{"compound": "AlCs₂GaTe₄", "space_group": "C2/c, monoclinic", "system": "temperature: 300", "method": "ML-r2SCAN+rVV10", "r2SCAN-BTE orientationally averaged lattice thermal conductivity at 300 K in the isotopically pure limit [W m⁻¹ K⁻¹]": 0.317}
{"compound": "Cl₂CuO₂Pb₂", "space_group": "I4/mmm, tetragonal", "method": "ML-r2SCAN+rVV10", "r2SCAN-BTE orientationally averaged lattice thermal conductivity at 300 K in the isotopically pure limit [W m⁻¹ K⁻¹]": 2.51}
{"compound": "Cr₂O₈RbSc", "space_group": "C2/m, monoclinic", "system": "temperature: 300", "method": "ML-r2SCAN", "r2SCAN-BTE orientationally averaged lattice thermal conductivity at 300 K in the isotopically pure limit [W m⁻¹ K⁻¹]": 1.11}
{"compound": "GeNaNd₃S₇", "space_group": "P6₃, hexagonal", "system": "temperature: 300", "method": "ML-r2SCAN", "r2SCAN-BTE orientationally averaged lattice thermal conductivity at 300 K in the isotopically pure limit [W m⁻¹ K⁻¹]": 2.29}
{"compound": "double perovskite LaMgNaO₆W", "space_group": "P2₁, monoclinic", "system": "calculated at 300 K", "method": "ML-r2SCAN", "isotopically pure κph [W m⁻¹ K⁻¹]": 3.3}
{"compound": "Na₂PaS₃", "space_group": "C2/m, monoclinic", "method": "ML-r2SCAN+D4", "r2SCAN-BTE orientationally averaged lattice thermal conductivity at 300 K in the isotopically pure limit [W m⁻¹ K⁻¹]": 2.51}
{"compound": "Ba₂Cu₂S₅U", "space_group": "C2/m, monoclinic", "system": "temperature: 300", "method": "ML-r2SCAN+rVV10", "r2SCAN-BTE orientationally averaged lattice thermal conductivity at 300 K in the isotopically pure limit [W m⁻¹ K⁻¹]": 2.34}
{"compound": "Ag₃KS₆", "space_group": "C2/m, monoclinic", "system": "temperature: 300", "method": "ML-r2SCAN", "r2SCAN-BTE orientationally averaged lattice thermal conductivity at 300 K in the isotopically pure limit [W m⁻¹ K⁻¹]": 0.71}
{"compound": "Cl₆Gd₂NdSr", "space_group": "P-1, triclinic", "method": "ML-r2SCAN+rVV10", "r2SCAN-BTE orientationally averaged lattice thermal conductivity at 300 K in the isotopically pure limit [W m⁻¹ K⁻¹]": 1.77}
{"compound": "Ba₃Nb₂O₉Sr", "space_group": "P-3m1, trigonal", "system": "calculated at 300 K", "method": "ML-r2SCAN", "isotopically pure κph [W m⁻¹ K⁻¹]": 1.51}
{"compound": "BaF₂₄Sr₃W₄", "space_group": "C2/m, monoclinic", "system": "calculated at 300 K", "method": "ML-r2SCAN+U+rVV10", "isotopically pure κph [W m⁻¹ K⁻¹]": 1.02}
{"compound": "AgGaSe₄Zn₂", "space_group": "I-42m, tetragonal", "method": "ML-r2SCAN+rVV10", "r2SCAN-BTE orientationally averaged lattice thermal conductivity at 300 K in the isotopically pure limit [W m⁻¹ K⁻¹]": 3.10}